Surrogate-model predictions

According to estimated HSE06, the complex formed by Be incorporated on the Si sublattice and vanadium in an interstitial position in quartz (SiO$_{2}$) [P3$_{2}$21, #154] has an E$_{bind}$ (Be$_{\mathrm{Si}}^{0}$ + vanadium$_{\mathrm{i}}^{2+}$ -> (Be$_{\mathrm{Si}}$-vanadium$_{\mathrm{i}}$)$^{2+}$, positive means attraction) of 2.89 eV.
At the estimated HSE06 level, a Cd–Cu defect pair (Cd$_{\mathrm{Hf}}$–Cu$_{\mathrm{i}}$) in monoclinic HfO$_{2}$ shows an E$_{bind}$ (Cd$_{\mathrm{Hf}}^{0}$ + Cu$_{\mathrm{i}}^{2+}$ -> (Cd$_{\mathrm{Hf}}$-Cu$_{\mathrm{i}}$)$^{2+}$, positive means attraction) of 0.77 eV.